Surrogate-model predictions

compound & theory & remark & work of separation W_sep [J/m2] \\
\hline
Sr2TiO4 (001)/Rh (001) interface & estimated r2SCAN+rVV10 & this method failed a lab check: a work of adhesion's change between two substrates & 1.26 \\